Al1 Ba1 Si1 (P213, cubic)
functional: ML-r²SCAN
vibrational free energy (298 K): -22 meV/atom

Al1 Cu2 Ga1 S4 (I-4, tetragonal)
functional: ML-r²SCAN
vibrational free energy (298 K): 1 meV/atom

Cr2 S6 Sr3 (R-3c, rhombohedral)
functional: ML-r²SCAN
vibrational free energy (298 K): -9 meV/atom

C1 N1 Ti6 (P-31c, trigonal)
functional: ML-r²SCAN
vibrational free energy (298 K): 27 meV/atom

wurtzite-stannite Cu2HgSiS4
functional: ML-r²SCAN
vibrational free energy (298 K): -11 meV/atom

Ca3 O6 Pd2 (C2/c, monoclinic)
functional: ML-r²SCAN
vibrational free energy (298 K): 33 meV/atom

Ca2 F60 Ta10 Zn3 (Pnnm, orthorhombic)
functional: ML-r2SCAN+rVV10
vibrational free energy (298 K): 13 meV/atom

Ca1 Pa1 Sb6 Sc1 (P-31c, trigonal)
functional: ML-r²SCAN
vibrational free energy (298 K): -52 meV/atom

Hf1 Pt2 (Fd-3m, cubic)
functional: ML-r²SCAN
vibrational free energy (298 K): -56 meV/atom

B2 Ca1 Ge2 O8 (Pnma, orthorhombic)
functional: ML-r²SCAN
vibrational free energy (298 K): 78 meV/atom

TlRbMnO2 (C2/m)
functional: ML-r2SCAN+U
vibrational free energy (298 K): -23 meV/atom

Pd1 Pt4 Y1 (P-6m2, hexagonal)
functional: ML-r²SCAN
vibrational free energy (298 K): -50 meV/atom

Fe2AlC (R3m)
functional: ML-r²SCAN
vibrational free energy (298 K): 37 meV/atom

La4SbTe2S (P2/m)
functional: ML-r2SCAN+rVV10
vibrational free energy (298 K): -51 meV/atom

ordered MgTe0.5S0.5 (P-4m2, tetragonal)
functional: ML-r2SCAN+rVV10
vibrational free energy (298 K): -13 meV/atom

ordered ZnTe0.5S0.5 (R3m, rhombohedral)
functional: ML-r2SCAN+rVV10
vibrational free energy (298 K): -28 meV/atom